By comparison, the ML-estimated highest optical phonon frequency of Rb₁.₈Ba₀.₂PtC₂ is 1794 cm-1.
By comparison, the ML-estimated highest optical phonon frequency of TlAuS₅ is 477 cm-1.
By comparison, the ML-estimated highest optical phonon frequency of Cmce Br0.95F0.05 is 325 cm-1.